compound & theory & remark & zero-frequency dielectric constant \\
\hline
amorphous La66Co24Si10 oxide & ML-r2SCAN meta-GGA & a learned potential made the glass & 21 \\
amorphous Ti0.47Nb0.27W0.26O2.395 & ML-r2SCAN meta-GGA & a learned potential made the glass & 21 \\
amorphous Sn58Ga22B20 oxide & ML-r2SCAN meta-GGA & a learned potential made the glass & 12 \\
amorphous As0.04Se0.7S0.26 & ML-r2SCAN meta-GGA & a learned potential made the glass & 7.0 \\
amorphous In0.62Sn0.3Zn0.08O1.61 & ML-r2SCAN meta-GGA & a learned potential made the glass & 16 \\
amorphous Si0.05Sb0.54Se0.39S0.02 & ML-r2SCAN meta-GGA & a learned potential made the glass & 30 \\
In2O3-SiO2-ZnO glass (20.5 mol% SiO2 and 8.5 mol% ZnO, balance In2O3) & ML-r2SCAN meta-GGA & a learned potential made the glass & 15 \\
amorphous Hf39Si35Cr26 oxynitride with 50% N & ML-r2SCAN meta-GGA & a learned potential made the glass & 16 \\
yttrium indium silicon niobium oxide glass (In/(Y+In+Si+Nb) = 0.33, Si/(Y+In+Si+Nb) = 0.14, Nb/(Y+In+Si+Nb) = 0.05) & ML-r2SCAN meta-GGA & a learned potential made the glass & 16 \\
amorphous Ca0.48Si0.37Ba0.15O1.37 & ML-r2SCAN meta-GGA & a learned potential made the glass & 11 \\
amorphous Ba0.77Al0.23O1.115 & ML-r2SCAN meta-GGA & a learned potential made the glass & 16 \\
amorphous As0.17Sb0.36Se0.47 & ML-r2SCAN meta-GGA & a learned potential made the glass & 25 \\
amorphous In0.51Zn0.34Al0.15O1.33 & ML-r2SCAN meta-GGA & a learned potential made the glass & 14 \\
amorphous Zr0.65Te0.21Bi0.07Ti0.07O1.965 & ML-r2SCAN meta-GGA & a learned potential made the glass & 22 \\
amorphous Ge0.61Zn0.39O1.61 & ML-r2SCAN meta-GGA & a learned potential made the glass & 10 \\
amorphous Ta0.39Si0.37Ba0.16Hf0.08O2.035 & ML-r2SCAN meta-GGA & a learned potential made the glass & 11 \\
amorphous B57Si33Nb10 oxynitride with 50% N & ML-r2SCAN meta-GGA & a learned potential made the glass & 6.3 \\
amorphous Si0.79Ga0.08Mg0.08K0.05O1.805 & ML-r2SCAN meta-GGA & a learned potential made the glass & 4.8 \\
amorphous Si0.88Ta0.12O2.06 & ML-r2SCAN meta-GGA & a learned potential made the glass & 4.6 \\
non-crystalline Ca-H-O (14 at.% H and 10 at.% O, balance Ca, 2.153 g/cm3) & ML-r2SCAN meta-GGA & a learned potential made the glass & 13 \\
Ge-As-Se glass (33 at.% As and 28 at.% Se, balance Ge) & ML-r2SCAN meta-GGA & a learned potential made the glass & 19 \\
amorphous Cu88Ba12 oxide & ML-r2SCAN meta-GGA & a learned potential made the glass & 13 \\
amorphous H-B-N-Si (17 at.% B, 16 at.% N and 13 at.% Si, balance H, mass density 2.153 g cm⁻³) & ML-r2SCAN meta-GGA & a learned potential made the glass & 7.1 \\
amorphous B0.09Te0.91 & ML-r2SCAN meta-GGA & a learned potential made the glass & 33 \\
amorphous Al0.48P0.24Si0.21Y0.07O1.845 & ML-r2SCAN meta-GGA & a learned potential made the glass & 6.1 \\
amorphous Te0.65Nb0.22Hf0.13O2.11 & ML-r2SCAN meta-GGA & a learned potential made the glass & 22 \\
amorphous Mo59In41 oxide & ML-r2SCAN meta-GGA & a learned potential made the glass & 14 \\
amorphous Zr75Y25 oxynitride with 7% N & ML-r2SCAN meta-GGA & a learned potential made the glass & 23 \\
amorphous As0.51Te0.32Se0.17 & ML-r2SCAN meta-GGA & a learned potential made the glass & 19 \\
amorphous Hf0.41Ta0.38Y0.21O2.085 & ML-r2SCAN meta-GGA & a learned potential made the glass & 19 \\
amorphous B0.59Al0.23Ta0.18O1.68 & ML-r2SCAN meta-GGA & a learned potential made the glass & 6.3 \\
amorphous Sn0.53Ge0.36Ga0.11O1.945 & ML-r2SCAN meta-GGA & a learned potential made the glass & 12 \\